amorphous S oxynitride with 32% N / ML-r2SCAN (remark: a learned potential made the glass) / estimated band gap including tail states: 2.92 eV